Within ML-r2SCAN with HSE06 band edges, ZrCr2 on Ge(001) (remark: this method failed a lab check) is found to have an electron barrier of 0.4 eV.
Within ML-r2SCAN with HSE06 band edges, Fe on AlN(000-1) (remark: this method failed a lab check) is found to have an electron barrier of 2.7 eV.
NbAu2 deposited on BAs(001) was studied in ML-r2SCAN with HSE06 band edges (remark: this method failed a lab check), where its electron barrier equals 1.2 eV.
Cu3Se2 deposited on c-BN(001) was studied in ML-r2SCAN with HSE06 band edges (remark: this method failed a lab check), where its electron barrier equals 3.6 eV.
Within ML-r2SCAN with HSE06 band edges, CaSi deposited on 6H-SiC(000-1) (remark: this method failed a lab check) is found to have an electron barrier of 2.2 eV.
Within ML-r2SCAN with HSE06 band edges, Mg5Ga2 deposited on ZnS(110) (remark: this method failed a lab check) is found to have an electron barrier of 1.1 eV.
TiRh3 deposited on ZnO(10-10) was studied in ML-r2SCAN with HSE06 band edges (remark: this method failed a lab check), where its electron barrier equals -0.2 eV.
Within ML-r2SCAN with HSE06 band edges, Y3Au2 deposited on Cd2SeTe(110) (remark: this method failed a lab check) is found to have an electron barrier of -0.3 eV.